All results below come from a machine-learned surrogate that estimates what the named method would give; none is a calculation or measurement. Some random noise has been added.

The estimated r2SCAN+rVV10 value of the relaxed separation work for the Pt3Sn(111)/S-terminated 211 MAX-structured Ti2SC(0001) interface after the addition of a sheet density of 1.4e15 Mn atoms per cm² (remark: this method has passed no lab check, and failed one on pairs that react) is 3.3 J m-2.
Property: relaxed separation work (lower of the values for leaving the impurity on the film or on the substrate); system: baryte-structured BaSO4(100) covered first with 1/2 ML of C and then with Au(111) (remark: this method failed a lab check: a work of adhesion's change between two substrates); estimated r2SCAN+rVV10 value: 0.6 J m-2.
For Au(111) on TiSi2(001) (C49 type) with 5.1e14 Cr atoms per square centimetre trapped beneath the film (remark: not checked against measurements), we find the estimated DFT-r2SCAN relaxed work of separation to be 2.2 J m-2.
For an interstitial Na atom in the interfacial region of ZrGe2/SiGe(110) (remark: an idealized interface), the segregation energy (best interface site versus semiconductor bulk, negative values favour pile-up) expected from estimated DFT-r2SCAN is -1.40 eV.
When a B–W defect pair (B<sub>i</sub>–W<sub>Zn</sub>) in ZnTe is treated with estimated DFT-HSE06, the binding energy for neutral defects (energy released on pairing) is 2.83 eV.
If you need the bulk-to-interface transfer energy (dopant energy at the best interface site minus that in the semiconductor) for one Mg atom in place of a host Si atom at the plane of contact between V4As3 and Si(111) (remark: an idealized interface), estimated DFT-r2SCAN gives -2.0 eV.
Modelling a vacant Hf site complexed with a Cu dopant on a Hf site in hafnium silicate (HfSiO4) (I41/amd, no. 141) with estimated DFT-HSE06, one finds that the binding energy (positive if they attract) (between neutral defects) is 0.8 eV.
In the case of the lanthanum–tungsten complex (La<sub>Y</sub>–W<sub>Y</sub>) in C-type yttria, the binding energy of the complex for neutral defects (positive means attraction) from estimated DFT-HSE06 is 0.5 eV.
The value we adopt for the estimated DFT-HSE06 binding energy E_b for neutral pair from neutral constituents (energy cost of separating the pair) of Na on Ge's site next to Nb on Ge's site in diamond-cubic Ge (Fd-3m) is 2.7 eV.
Entry for Li at an interstitial site in the interfacial region of V3Ge (relaxed from COD 1538974)/Si(110) (remark: an idealized interface): estimated DFT-r2SCAN best-site segregation energy = about -1.0 eV.
Estimated r2SCAN+rVV10 work of separation for an overlayer of Cd(0001) on HfO2(110) (polar orthorhombic hafnia type) with Si impurities at 6.2e14 cm⁻² at the buried interface (remark: this method failed a lab check: a work of adhesion's change between two substrates): 0.7 J m-2.
Here the segregation energy (final minus initial energy as the dopant leaves the semiconductor interior for the best interface site) for an interface between Rh2Ge (Co2Si type) and Ge(111) containing a substitutional Ga atom (remark: an idealized interface) is given by estimated DFT-r2SCAN as -0.34 eV.
The estimated DFT-r2SCAN number for the minimum segregation energy (interface minus semiconductor interior, at the most favourable site) of the Mg-on-Si substitution sitting between the Ni3Si film and the SiGe(001) surface (remark: an idealized interface) is -2.22 eV.
For a system consisting of an adsorbed F atom captured by a vacant W site in monolayer WSe2, the estimated DFT-HSE06 association energy (energy released on pairing, with all species neutral) is 1.6 eV.
The relaxed work of separation (impurity left on the energetically preferred surface) for ζ-Fe2N-structured Mo2C(111) coated with NiAl(110), with O impurities at 3.1e14 cm⁻² at the boundary (remark: not checked against measurements), according to estimated DFT-r2SCAN, is 1.8 J m-2.
Evaluating the binding energy (positive if they attract) (between neutral defects) for a substitutional Sc impurity paired with Pt at an interstitial site in diamond cubic elemental silicon (Fd-3m) with estimated DFT-HSE06 gives 3.01 eV.
